ML estimates:

| Formula | Space group | Method | Result |
|---|---|---|---|
| LiAl2NbN4 | Pmn21 | ML-r2SCAN, averaged at 300 K, over all directions | average hole effective mass 1.94 m_e |
| Ac3BiH8O8F4 | P21/m | ML-r2SCAN meta-GGA | hole effective mass 3.8 m_e |